Neither calculated nor measured, every value below is a machine-learned model's estimate of what the named method would find. Some random noise has been added.

Method: ML-estimated r2SCAN; property: relaxed work of adhesion; structure: an overlayer of Ce(111) on α-MoB-type MoB(110) with 12.1 O atoms per square nanometre at the buried interface (remark: not checked against measurements); value: 0.51 J/m².
Method: ML-estimated r2SCAN; property: relaxed work of separation (impurity left on the energetically preferred surface); structure: the Na(110)/Ti-ended Mn5Si3-type Ti5Si3(10-11) boundary decorated with 7.4 N atoms per square nanometre (remark: not checked against measurements); value: about 1.20 J/m².
What does ML-estimated r2SCAN give for the relaxed separation work of the interface between Sb(0001) and Mo-ended A15-type Mo3Si(001) containing a sheet density of 1.2e15 Si atoms per cm² (remark: not checked against measurements)? 0.29 J/m².
The ML-estimated r2SCAN+rVV10 work of adhesion (energy per area to part the interface into relaxed surfaces, leaving the impurity where the energy is lower) for the CuAu(101)-on-Ta2C(01-11) (anti-CdI2 structure) interface carrying an amount of Cl equivalent to 0.62 ML (remark: this method has passed no lab check, and failed one on pairs that react) is 0.5 J/m².
Within the ML-estimated r2SCAN+rVV10 approximation, the relaxed separation energy per unit area for an overlayer of Sb(0001) on monazite-type LaPO4(010) with 1.12 ML of S at the buried interface (remark: this method failed a lab check: a work of adhesion's change between two substrates) takes the value about 0.31 J/m².
Property: relaxed film-substrate work of separation; system: the In(101)/La-ended La2SiO5(010) (X1 oxyorthosilicate structure) stack with H at an areal density of 2.4 nm^-2 between the layers (remark: this method failed a lab check: a work of adhesion's change between two substrates); ML-estimated r2SCAN+rVV10 value: 0.6 J/m².
Method: ML-estimated r2SCAN; property: separation energy per unit area (after relaxation, impurity kept on the side that minimizes the energy); structure: K(110) bonded to Hf-ended HfB2(0001) (aluminium diboride structure) with Si at an areal density of 6.3 nm^-2 in between (remark: not checked against measurements); value: 1.26 J/m².
Result for ζ-Fe2N-type Mo2C(111) covered first with an amount of Cl equivalent to 3/4 ML and then with Cu(001) (remark: this method has passed no lab check, and failed one on pairs that react), ML-estimated r2SCAN+rVV10 level, relaxed interfacial work of separation: about 1.8 J/m².
For reference, the ML-estimated r2SCAN separation energy per unit area (after relaxation, impurity kept on the side that minimizes the energy) for NiGe(111) (MnP structure) coated with Ag(111), with an amount of Cl equivalent to 0.55 ML at the boundary (remark: not checked against measurements) is 0.5 J/m².
The ML-estimated r2SCAN+rVV10 prediction for the relaxed separation work of the interface between Pb(001) and TaSi2(11-21) (C40 structure) containing Mg at a dose of 9.6e14 cm^-2 (remark: this method has passed no lab check, and failed one on pairs that react) is 1.4 J/m².
Density functional theory with ML-estimated r2SCAN puts the work of adhesion (energy per area to part the interface into relaxed surfaces, leaving the impurity where the energy is lower) for a film of Na(110) on B-ended rhombohedral MoB2-type MoB2(0001) with H at an areal density of 11.3 nm^-2 at the interface (remark: not checked against measurements) at 0.98 J/m².
The predicted relaxed separation work (lower of the values for leaving the impurity on the film or on the substrate) for an interface holding a sheet density of 4.1e14 N atoms per cm² between CuPd(110) and In2O3(110) (bixbyite structure) (remark: not checked against measurements), using ML-estimated r2SCAN, is 1.0 J/m2.
Method: ML-estimated r2SCAN+rVV10; property: relaxed separation work (lower of the values for leaving the impurity on the film or on the substrate); structure: the La(001)/B-ended aluminium diboride-type TiB2(0001) interface with 7.4 atoms of B per square nanometre (remark: this method has passed no lab check, and failed one on pairs that react); value: 3.77 J/m2.
